Machine-learning estimates, not calculations

{"compound": "cubic PtIn₂ (111)/cubic ZrRu (111)", "method": "surrogate r²SCAN+rVV10", "interface separation energy [J/m^2]": 4.15}
{"compound": "cubic Cs₂PbCl₆ (110)/orthorhombic Ba₂ZnBi₂ (010)", "method": "surrogate r²SCAN+rVV10", "interface separation energy [J/m^2]": 1.02}
{"compound": "Im-3m Na(100) on Pm-3n Mo3Si(100)", "method": "surrogate r²SCAN+rVV10", "interface separation energy [J/m^2]": 1.49}
{"compound": "tetragonal TaP (001)/tetragonal Sr₄As₂O (110)", "method": "surrogate r²SCAN+rVV10", "remark": "this method failed a lab check: work of separation", "interface separation energy [J/m^2]": 1.31}
{"compound": "P-4m2 InGaAs2(100) [zincblende (110)] on Fm-3m NaCl(100)", "method": "surrogate r²SCAN+rVV10", "interface separation energy [J/m^2]": 0.3}
{"compound": "hexagonal LaZn₅ (0001)/TiO₂ (101) (P4₂/mnm)", "method": "surrogate r²SCAN+rVV10", "remark": "this method failed a lab check: work of separation", "interface separation energy [J/m^2]": 1.55}
{"compound": "cubic V (100)/tetragonal TiAl (110)", "method": "surrogate r²SCAN+rVV10", "interface separation energy [J/m^2]": 3.68}
{"compound": "Mg (0001) deposited on MgAl₂O₄ (001) (spinel type)", "method": "surrogate r²SCAN+rVV10", "remark": "this method failed a lab check: a work of adhesion's change between two substrates", "work of interfacial separation per unit area [J/m^2]": 0.35}
{"compound": "Fm-3m ThO2(111) on Pmc21 ScAlN2(010) [wurtzite (10-10)]", "method": "surrogate r²SCAN+rVV10", "interface separation energy [J/m^2]": 1.22}
{"compound": "Zn (0001) deposited on Ta₃N₅ (110) (pseudobrookite type)", "method": "surrogate r²SCAN+rVV10", "remark": "this method failed its lab check", "work of interfacial separation per unit area [J/m^2]": 0.88}
{"compound": "Ce (111) deposited on Li₃PO₄ (110) (lithiophosphate type)", "method": "surrogate r²SCAN+rVV10", "remark": "this method failed a lab check: a work of adhesion's change between two substrates", "work of interfacial separation per unit area [J/m^2]": 0.91}
{"compound": "tetragonal HfH₂ (101)/orthorhombic BaSi₂O₅ (100)", "method": "surrogate r²SCAN+rVV10", "remark": "this method failed a lab check: work of separation", "interface separation energy [J/m^2]": 0.34}
{"compound": "P63/mmc BaNiO3(10-10) on R-3m MgCN2(11-20)", "method": "surrogate r²SCAN+rVV10", "interface separation energy [J/m^2]": 0.5}
{"compound": "P21/c MoO2(10-1) on Fd-3m LaPt2(111)", "method": "surrogate r²SCAN+rVV10", "interface separation energy [J/m^2]": 3.05}
{"compound": "Cmcm La3TaO7(110) on R-3m RbErO2(10-14)", "method": "surrogate r²SCAN+rVV10", "interface separation energy [J/m^2]": 1.31}
{"compound": "GaSe (0001) (P6̄m2)/cubic Li₂Se (111)", "method": "surrogate r²SCAN+rVV10", "interface separation energy [J/m^2]": 0.23}